Q: What does ML-r2SCAN+rVV10 give for the KBr(110) (rock salt type)–Cd(0001) interface (remark: this method failed a lab check)?
A: The ideal work of separation (W$_{sep}$) is 0.3 J/m2.